formula, symmetry, method, result
MgPd2CuGa2, P-3m1, ML-r²SCAN, largest intraband plasma frequency 7.86 eV
In0.5Al0.375Ga0.125As/In0.25Al0.75As on In0.5625Ga0.4375Sb(001), -, ML-HSE06 + spin-orbit coupling, predicted Eg(second layer) 0.562 eV
CsSn₃Ge₄P₁₃, P1, ML-r2SCAN+rVV10, vibrational Helmholtz free energy at 100 K 39.1 meV atom⁻¹
CsW₂(NO₂)F₁₄, P1̄, ML-r2SCAN + spin-orbit coupling, linear-in-k valence-band spin-splitting parameter 0.0000 eV Å
LiPd2Ag3, P4/mmm, ML-r²SCAN, interband part of Im ε(ω) at a photon energy of 3 eV 8.4
Ti₇Co₄Ga, P1̄, ML-r²SCAN, second-order elastic constant C33 235 GPa
SrCa₃Nb₆W₃, Pmc2₁, ML-r²SCAN, reflectivity (650 nm) 54.1 %
LaMgZn6Pt2Au14, P-4m2, ML-r²SCAN, vt 1.40 km s⁻¹